In place of calculations or measurements, all entries below give a machine-learned model's estimate of what the named method would yield. Some random noise has been added.

Note that the ML-predicted r2SCAN interfacial segregation energy for a substitutional Zn atom at the junction of Hf2Ni and Si(001) (remark: an idealized interface) is -1.91 eV.
Note on the Ca/SiGe(001) heterointerface hosting an interstitial Hf atom (remark: an idealized interface): bulk-to-interface transfer energy (dopant energy at the best interface site minus that in the semiconductor) with ML-predicted r2SCAN is about -1.6 eV.
For Ga on the Si sublattice at the Mo3P (relaxed from COD 4333614)/Si(111) interface (remark: an idealized interface), ML-predicted r2SCAN gives the segregation energy (minimum dopant energy over interface sites minus its energy within the semiconductor) as about -0.92 eV.
ML-predicted r2SCAN predicts the segregation energy (final minus initial energy as the dopant leaves the semiconductor interior for the best interface site) for substitutional Be on the Si site at the buried interface of Zr5Ge3 (Mn5Si3 type)-covered Si(111) (remark: an idealized interface) to be -1.5 eV.
The ML-predicted r2SCAN prediction for the segregation energy (energy change on moving the dopant from inside the semiconductor to its most stable interface site) of Mo at an interstitial site at the plane of contact between La (fcc) and Si(001) (remark: an idealized interface) is about -1.93 eV.
ML-predicted r2SCAN predicts the segregation energy (best interface site versus semiconductor bulk, negative values favour pile-up) for an interface between MgPd and Si(111) containing a single Ag interstitial (remark: an idealized interface) to be -1.69 eV.
